Surrogate-model predictions for known or invented materials.

When NaBC (space group P63/mmc) is calculated with ML-r²SCAN, the electronic permittivity is 9.2.